{"formula": "4H SiC(10-10) covered by Fm-3m TaC(100)", "xc": "ML-r²SCAN+rVV10 with HSE06 band edges", "remark": "this method failed a lab check", "ΦBn [eV]": 1.66}
{"formula": "F-43m GaSb(110) covered by Cmcm LaRh(111)", "xc": "ML-r²SCAN+rVV10 with HSE06 band edges", "remark": "this method failed a lab check", "ΦBn [eV]": 0.49}
{"formula": "Pnma SrZrO3(010) covered by Cmcm V2B3(010)", "xc": "ML-r²SCAN+rVV10 with HSE06 band edges", "remark": "this method failed a lab check", "ΦBn [eV]": 1.64}
{"formula": "Pbam Ru5Si3(110) on Pnma LaRhO3(100), fit 2", "xc": "ML-r²SCAN+rVV10 with HSE06 band edges", "remark": "this method failed a lab check", "ΦBn [eV]": 0.81}
{"formula": "Fd-3m La2Hf2O7(110) covered by P6_3/mmc Ru(0001)", "xc": "ML-r²SCAN+rVV10 with HSE06 band edges", "remark": "this method failed a lab check", "ΦBn [eV]": 2.51}
{"formula": "Immm V3B4(001) on P21 HfZrO4(001) [ferroelectric hafnia (100)]", "xc": "ML-r²SCAN+rVV10 with HSE06 band edges", "remark": "this method failed a lab check", "ΦBn [eV]": 1.61}
{"formula": "P63mc MoN(11-20) on P-4m2 InGaP2(100) [zincblende (110)]", "xc": "ML-r²SCAN+rVV10 with HSE06 band edges", "remark": "this method failed a lab check", "ΦBn [eV]": 0.82}
{"formula": "Fm-3m RbCl(100) covered by Fm-3m TiN(100)", "xc": "ML-r²SCAN+rVV10 with HSE06 band edges", "remark": "this method failed a lab check", "ΦBn [eV]": 1.34}
{"formula": "Fdd2 PdF4(100) covered by Pm-3m LuPd(110)", "xc": "ML-r²SCAN+rVV10 with HSE06 band edges", "remark": "this method failed a lab check", "ΦBn [eV]": 0.88}
{"formula": "Pm-3m BaSnO3(110) covered by P4/nmm ZrSiSe(001), coincidence cell 3", "xc": "ML-r²SCAN+rVV10 with HSE06 band edges", "remark": "this method failed a lab check", "ΦBn [eV]": -0.40}
{"formula": "Fm-3m Al(110) on I4/mmm Ba2ZrO4(001)", "xc": "ML-r²SCAN+rVV10 with HSE06 band edges", "remark": "this method failed a lab check", "ΦBn [eV]": 0.48}
{"formula": "Fm-3m YB12(110) on Fm-3m LiCl(100)", "xc": "ML-r²SCAN+rVV10 with HSE06 band edges", "remark": "this method failed a lab check", "ΦBn [eV]": 4.10}